Machine-learning estimates, not calculations

tetragonal MoSi₂(001)/FeB-type TiB(101) by ML-estimated r2SCAN+rVV10 → work of separation 4.38 J/m²
orthorhombic YSi(001)/tetragonal TaO₂(100) by ML-estimated r2SCAN+rVV10 → work of separation 1.28 J/m²
tetragonal MoB(001)/tetragonal SrHCl(001) by ML-estimated r2SCAN+rVV10 (remark: this method failed a lab check: work of separation) → work of separation 0.41 J/m²
Pm-3m TaIr3(100) on I4/mmm Sr3Ti2O7(001) by ML-estimated r2SCAN+rVV10 (remark: this method failed a lab check: work of separation) → work of separation 2.76 J/m²
Fm-3m DyH2(111) on P63/mmc Ti3AlC2(0001) by ML-estimated r2SCAN+rVV10 → work of separation 2.55 J/m²
cubic Ir(110)/hexagonal PtSb(101̄1) by ML-estimated r2SCAN+rVV10 → work of separation 3.63 J/m²
SnSe(100) (Pnma)/cubic KCl(110) by ML-estimated r2SCAN+rVV10 → work of separation 0.27 J/m²
pyrite CoS₂(100)/α-Li₂O(111) by ML-estimated r2SCAN+rVV10 (remark: this method failed a lab check: work of separation) → work of separation 0.5 J/m²
TiAl(101) on top of ε-TaN-type TaN(101̄1) by ML-estimated r2SCAN+rVV10 (remark: this method has passed no lab check, and failed one on pairs that react) → work of separation 3.47 J/m²
tetragonal TaO₂(101)/orthorhombic perovskite NdGaO₃(001) by ML-estimated r2SCAN+rVV10 (remark: this method failed a lab check: work of separation) → work of separation 2.3 J/m²
cubic AlP(100)/rhombohedral Ba₂NF(101̄4) by ML-estimated r2SCAN+rVV10 → work of separation 1.79 J/m²
orthorhombic KO(010)/cubic BP(110) by ML-estimated r2SCAN+rVV10 → work of separation 0.5 J/m²